Estimates for ideal, clean interfaces

ML-predicted r2SCAN+rVV10 predicts that orthorhombic BaPd(010) on top of cubic HfPdSn(110) (remark: this method failed a lab check: work of separation) has an ideal work of separation of 1.78 J/m².